non-crystalline Si–Y–Mg–O–N (21.1 at.% Si, 16.4 at.% Y, 5.6 at.% Mg, 25.6 at.% O and 31.3 at.% N) was studied in ML-r²SCAN (remark: a learned potential made the glass), where its static dielectric constant equals 13.7.
Within ML-r²SCAN, a-WSr (atomic ratio W:Sr = 56:44, ρ = 2.895 g/cm³) (remark: a learned potential made the glass) is found to have a static dielectric constant of 15.2.
Within ML-r²SCAN, non-crystalline W–Al–O (22.3 at.% W, 4.3 at.% Al and 73.4 at.% O) (remark: a learned potential made the glass) is found to have a static dielectric constant of 9.2.
amorphous In90Si6Mg4 oxide was studied in ML-r²SCAN (remark: a learned potential made the glass), where its static dielectric constant equals 15.3.
Within ML-r²SCAN, non-crystalline TiCN (atomic ratio Ti:C:N = 26:65:9, ρ = 2.812 g/cm³) (remark: a learned potential made the glass) is found to have a static dielectric constant of 17.4.
Within ML-r²SCAN, non-crystalline Mg–Si–O (21.5 at.% Mg, 19 at.% Si and 59.5 at.% O) (remark: a learned potential made the glass) is found to have a static dielectric constant of 7.24.
Within ML-r²SCAN, amorphous Mo81Sc19 oxynitride with 24% N (remark: a learned potential made the glass) is found to have a static dielectric constant of 18.9.
amorphous Al45Si43Nb12 oxide was studied in ML-r²SCAN (remark: a learned potential made the glass), where its static dielectric constant equals 6.56.
Within ML-r²SCAN, non-crystalline Zr–Pb–Hf–O (18 at.% Zr, 10.3 at.% Pb, 8.5 at.% Hf and 63.2 at.% O) (remark: a learned potential made the glass) is found to have a static dielectric constant of 22.6.
Within ML-r²SCAN, non-crystalline SnAsTeSe (atomic ratio Sn:As:Te:Se = 8:26:17:49) (remark: a learned potential made the glass) is found to have a static dielectric constant of 15.3.
Within ML-r²SCAN, non-crystalline Hf–Ti–O–N (20.3 at.% Hf, 18 at.% Ti, 32.1 at.% O and 29.6 at.% N) (remark: a learned potential made the glass) is found to have a static dielectric constant of 29.3.
amorphous W oxynitride with 50% N was studied in ML-r²SCAN (remark: a learned potential made the glass), where its static dielectric constant equals 18.4.
amorphous Hf55Ni45 at 2.788 g/cm³ was studied in ML-r²SCAN (remark: a learned potential made the glass), where its static dielectric constant equals 17.5.
Within ML-r²SCAN, non-crystalline LaSbS (atomic ratio La:Sb:S = 33:5:62) (remark: a learned potential made the glass) is found to have a static dielectric constant of 23.1.
Within ML-r²SCAN, amorphous Al53Sr31Ta16 oxide (remark: a learned potential made the glass) is found to have a static dielectric constant of 10.9.
non-crystalline Sn–W–Zn–Si–O (15.8 at.% Sn, 7.2 at.% W, 5.9 at.% Zn, 3.9 at.% Si and 67.1 at.% O) was studied in ML-r²SCAN (remark: a learned potential made the glass), where its static dielectric constant equals 12.4.
Within ML-r²SCAN, amorphous Al51Si26Hf23 oxynitride with 40% N (remark: a learned potential made the glass) is found to have a static dielectric constant of 11.5.
Within ML-r²SCAN, non-crystalline Bi–Ta–Y–B–O (19.8 at.% Bi, 10.1 at.% Ta, 5 at.% Y, 1.1 at.% B and 64 at.% O) (remark: a learned potential made the glass) is found to have a static dielectric constant of 24.6.
non-crystalline Si–B–Ta–P–O (12.4 at.% Si, 10.7 at.% B, 6 at.% Ta, 4.3 at.% P and 66.6 at.% O) was studied in ML-r²SCAN (remark: a learned potential made the glass), where its static dielectric constant equals 5.59.
amorphous Ta58Ga24Ba18 oxide was studied in ML-r²SCAN (remark: a learned potential made the glass), where its static dielectric constant equals 15.1.
amorphous Sn50Ga32S18 oxide was studied in ML-r²SCAN (remark: a learned potential made the glass), where its static dielectric constant equals 11.5.
Within ML-r²SCAN, non-crystalline Si–P–K–O (16.1 at.% Si, 11.1 at.% P, 8.6 at.% K and 64.2 at.% O) (remark: a learned potential made the glass) is found to have a static dielectric constant of 5.13.
non-crystalline Nb–Mg–O (23.6 at.% Nb, 8.7 at.% Mg and 67.7 at.% O) was studied in ML-r²SCAN (remark: a learned potential made the glass), where its static dielectric constant equals 20.1.
amorphous Ti45B32Al23 oxide was studied in ML-r²SCAN (remark: a learned potential made the glass), where its static dielectric constant equals 12.8.